Provenance: each value below was estimated by a machine-learned model emulating the named method, and none was calculated or measured. Some random noise has been added.

ML-estimated DFT (r2SCAN) | a film of Ag (001) on VC (001) with an amount of B equivalent to 0.90 ML at the interface (remark: not checked against measurements) | relaxed work of separation (cost per unit area of detaching the film, with the impurity on the more favourable face) | 1.59 J/m2
Turning to Pd (001) on RuO2 (101) with C impurities at 7.5e14 cm⁻² trapped beneath the film (remark: this method has passed no lab check, and failed one on pairs that react), the ML-estimated r2SCAN+rVV10 relaxed adhesion energy (work per area to split the interface, minimized over which surface keeps the impurity) amounts to 1.9 J/m2.
ML-estimated DFT (r2SCAN) predicts the work of separation after relaxation for Pt (001) on RuO2 (101) with P at a dose of 9.6e14 cm^-2 trapped beneath the film (remark: not checked against measurements) to be about 1.95 J/m2.
Within the ML-estimated r2SCAN+rVV10 approximation, the impurity-modified work of separation for the W (110)/LaScO3 (100) junction incorporating F at a coverage of 0.75 ML (remark: this method failed a lab check: a work of adhesion's change between two substrates) takes the value 1.7 J/m2.
The ML-estimated r2SCAN+rVV10 functional places the relaxed work of separation (impurity left on the energetically preferred surface) for the AgMg (110)/TiSi-terminated Ti5Si3 (10-11) interface with 2/3 ML of B (remark: this method has passed no lab check, and failed one on pairs that react) at about 2.3 J/m2.
For a film of Mo (110) on V-terminated V3Si (001) with 11.5 Cl atoms per square nanometre at the interface (remark: not checked against measurements), ML-estimated DFT (r2SCAN) gives the work of separation as 1.2 J/m2.
The entry for the interface between Al3Sc (111) and NbB (010) containing C at 0.62 monolayer coverage (remark: not checked against measurements) records the ML-estimated DFT (r2SCAN) interfacial work of separation (both surfaces relaxed, impurity retained by the one that binds it more strongly) as 2.6 J/m2.
For a film of Bi (0001) on Ti2N (111) with 1.50 ML of Al at the interface (remark: this method has passed no lab check, and failed one on pairs that react), the ML-estimated r2SCAN+rVV10 interfacial work of separation (both surfaces relaxed, impurity retained by the one that binds it more strongly) is 1.1 J/m2.
Next is a layer of Rh (111) on a substrate of ZnO (10-10) with O at a dose of 7.0e14 cm^-2 sandwiched between them (remark: this method failed a lab check: a work of adhesion's change between two substrates), where ML-estimated r2SCAN+rVV10 puts the film-substrate work of separation (including relaxation, with the impurity remaining on the surface where it is more stable) at 0.7 J/m2.
Q: What is the ML-estimated DFT (r2SCAN) interfacial work of separation (both surfaces relaxed, impurity retained by the one that binds it more strongly) for the Pb (001)-on-TaSi2 (10-11) interface carrying 6.3e14 N atoms per square centimetre (remark: not checked against measurements)? A: 0.8 J/m2.
In the case of a layer of Au (111) on a substrate of MoN-terminated MoN (11-20) with Zr at 9.9 atoms per nm² sandwiched between them (remark: this method has passed no lab check, and failed one on pairs that react), the relaxed separation work (lower of the values for leaving the impurity on the film or on the substrate) from ML-estimated r2SCAN+rVV10 is about 3.97 J/m2.
Modelling the Ag (111)/Zr-terminated ZrB2 (0001) interface with N impurities at 6.6e14 cm⁻² (remark: this method has passed no lab check, and failed one on pairs that react) with ML-estimated r2SCAN+rVV10, one finds that the work of separation (relaxed, with the impurity staying on whichever surface gives the lower energy) is about 1.9 J/m2.
For a layer of Ru (0001) on a substrate of PbO (001) with Cl at a coverage of 0.13 ML sandwiched between them (remark: not checked against measurements), the ML-estimated DFT (r2SCAN) film-substrate work of separation (including relaxation, with the impurity remaining on the surface where it is more stable) is 0.3 J/m2.
Entry for the Pt (111)/polar orthorhombic hafnia-type ZrO2 (210) interface after the addition of Si impurities at 6.0e14 cm⁻² (remark: this method failed a lab check: a work of adhesion's change between two substrates): ML-estimated r2SCAN+rVV10 work of adhesion (energy per area to part the interface into relaxed surfaces, leaving the impurity where the energy is lower) = 2.0 J/m2.
Within the ML-estimated DFT (r2SCAN) approximation, the relaxed separation work for the Ni (001)/baddeleyite-type HfO2 (-111) interface with H at 5.7 atoms per nm² (remark: not checked against measurements) takes the value about 0.87 J/m2.
For the relaxed separation energy per unit area for Ag (111)/Pd2Si (11-21) with 4.7e14 atoms/cm² of C between film and substrate (remark: this method has passed no lab check, and failed one on pairs that react), the ML-estimated r2SCAN+rVV10 value is 1.89 J/m2.
Applied to the Pt (111)/AlF3 (01-12) interface after the addition of 2.1e14 atoms/cm² of P (remark: not checked against measurements), ML-estimated DFT (r2SCAN) gives the separation energy per unit area (after relaxation, impurity kept on the side that minimizes the energy) as 0.27 J/m2.
Note on an overlayer of Pt (111) on PdCoO2 (01-12) with 1.1e15 Cl atoms per square centimetre at the buried interface (remark: this method has passed no lab check, and failed one on pairs that react): relaxed work of separation (impurity left on the energetically preferred surface) with ML-estimated r2SCAN+rVV10 is 1.15 J/m2.
